Rough figures, taken from calculations and perturbed at random

* β-Ga2O3, Sn–O complex (Sn_Ga–O_i): approximate HSE06 hybrid DFT binding energy (Sn_Ga• + O_i• ⇌ (Sn_Ga–O_i)••, energy cost of separating the pair) -0.41 eV
* monoclinic HfO2 (space group P21/c), Al on Hf's site next to Ta on Hf's site: approximate HSE06 hybrid DFT (remark: the host may rearrange around Al_Hf–Ta_Hf(+2)) ε(+2/+1) − E_v 0.37 eV